Machine-learning estimates, not calculations

Calculations on NbN(100) (Fm-3m) on Ca3BiN(100) (Pm-3m) with estimated r2SCAN+rVV10 (remark: this method failed a lab check: work of separation) yield a work of separation of 1.15 J/m².